Learned estimates of DFT results (not calculations)

At the ML-r²SCAN level, the (001) surface of AcCoSi3 (space group I4mm) shows a work function φ of 2.9 eV.

At the ML-r²SCAN+rVV10 level, Th2GaP(211) surface (space group Im-3m) shows a work function φ of 3.3 eV.

According to ML-r²SCAN, Mn3Si(310) surface (space group I-4) has a work function φ of 4.2 eV.

At the ML-r²SCAN+rVV10 level, the (210) surface of NaHgIn3Sb4 (space group P-43m) shows a work function φ of 4.2 eV.